Task: estimate the ML-r2SCAN+U shifted to the HSE06 gap result for NH₄FeTe₂O₈ [Pnma].
Answer: direct absorption onset at α = 10 μm⁻¹ 4.11 eV

Q: What does ML-r2SCAN give for the (0001) SnBa₄O₆ surface [R3̄c]?
A: The estimated band gap energy at the crystal face is 2.52 eV.

Q: What does ML-r2SCAN give for Bi₄PdBa₂Ge₃ [P4̄m2]?
A: The Im ε_inter at ħω = 0.5 eV is 60.

Task: estimate the ML-r2SCAN result for Ba3MgGa2 [P-3m1].
Answer: product of bulk resistivity and mean free path (ρ0λ) along the optimal axis 23.5 ×10⁻¹⁶ Ω m²

Task: estimate the ML-r2SCAN result for Sc4NiSn2Se [P2/m].
Answer: λ × ρ0 25.2 ×10⁻¹⁶ Ω m²

Task: estimate the ML-r2SCAN result for EuCaGe₂N₄ [I4̄].
Answer: separation between the lowest conduction band and the next one of the same spin 0.72 eV

Task: estimate the ML-r2SCAN result for Cu6NbVS8 [P-4m2].
Answer: electron effective mass along the c axis 1.99 m_e

Task: estimate the ML-HSE06 + spin-orbit coupling result for an InN/Al₀.₆₂₅Ga₀.₃₇₅N heterostructure, strained to GaN (0001).
Answer: estimated bandgap of InN 0.62 eV